- Ca4Mg9B2TeO18 in P-1, #2: ML-r²SCAN static dielectric constant κ 11.9
- GaMo3O6 in R-3m, #166: ML-r2SCAN+U and HSE06 static dielectric constant κ 10.4
- Na3Al2Ga2P5 in Pnma, #62: ML-r2SCAN and r2SCAN+rVV10 static dielectric constant κ 12.9
- NdY3(PrO3)4 in R32, #155: ML-r²SCAN static dielectric constant κ 19.8
- CaMg5Pa2As3N3O2 in P4bm, #100: ML-r²SCAN static dielectric constant κ 23.3
- EuHP4O12 in P4mm: ML-r²SCAN static dielectric constant κ 6.21
- BaLaMgNbO6 in P1: ML-r²SCAN static dielectric constant κ 30.5
- Au2Ga2Se3S in C2, #5: ML-r²SCAN static dielectric constant κ 10.4
- Rb4Na4Se3SO16 in P6_3, #173: ML-r²SCAN static dielectric constant κ 6.38
- Ag2GeS3 in Pnnm, #58: ML-r2SCAN and r2SCAN+rVV10 static dielectric constant κ 10.2
- C16H19NO3S in P1, #1: ML-r2SCAN and r2SCAN+rVV10 static dielectric constant κ 3.66
- Mg4Co4SbAs3O20 in C2: ML-r2SCAN+U and HSE06 static dielectric constant κ 10.3
- AgC4P3 in Ima2, #46: ML-r2SCAN and r2SCAN+rVV10 static dielectric constant κ 9.9
- Be2InNbO6 in Fm-3m, #225: ML-r²SCAN static dielectric constant κ 27.1
- TmAl3(LaO3)4 in R32, #155: ML-r²SCAN static dielectric constant κ 30.5
- KNaPdF6 in P4_2/mnm, #136: ML-r2SCAN0 static dielectric constant κ 4.53